{"formula": "(0001)-oriented hexagonal PdZn47Sb6 surface", "sg": "P-6", "xc": "an ML model of the study of adsorption in HSE06+D4 (starting from r²SCAN's structures)", "HSE06-D4 adsorption energy of CO [eV]": -0.44}
{"formula": "Ru(0001) [P63/mmc]/Bi2MoO6(110) [Pca21] junction, coincidence cell 2", "xc": "ML-r²SCAN+rVV10", "remark": "this method failed a lab check", "ideal work of separation [J m-2]": 1.29}
{"formula": "Ti3La on amorphous SiO2", "xc": "ML-r2SCAN", "remark": "a learned potential made the glass", "unrelaxed work of separation [J m-2]": 2.50}
{"formula": "triclinic LaPO4", "sg": "P-1", "case": "La vacancy (VLa)", "xc": "ML-HSE06", "remark": "further charges may be stable", "acceptor level (-/0) above Ev [eV]": 1.22}
{"formula": "cubic Sr3Ca6In9Cu19", "sg": "P-43m", "xc": "ML-r2SCAN", "plasma frequency ωp [eV]": 3.56}
{"formula": "triclinic Sr3Ga3FeO9", "sg": "P1", "xc": "ML-r²SCAN+rVV10", "remark": "without LO-TO splitting", "top zone-centre optical mode [cm-1]": 769}
{"formula": "Sn(100)/1L-SnSe2", "xc": "ML-r²SCAN+rVV10 with HSE06 band edges", "remark": "this method failed a lab check", "Ec − EF at the interface [eV]": 0.06}
{"formula": "Cs3TlAs2", "sg": "Ibam", "xc": "ML-r²SCAN+rVV10", "heat of formation [eV per atom]": -0.49}
{"formula": "HfSi(111) (FeB structure)/Ni(001) interface", "xc": "ML-r²SCAN+rVV10", "remark": "this method failed a lab check", "ideal work of separation [J m-2]": 4.32}
{"formula": "tetragonal Al4Si3O12", "sg": "I-42d", "xc": "ML-r²SCAN+rVV10", "bulk elastic modulus [GPa]": 208}
{"formula": "triclinic Li18ScHf3Zr5Y17", "sg": "P1", "xc": "ML-HSE06", "predicted E_gap [eV]": 0.00}
{"formula": "triclinic C4H3I4O4Rb", "sg": "P-1", "xc": "ML-HSE06", "ε_inf": 3.30}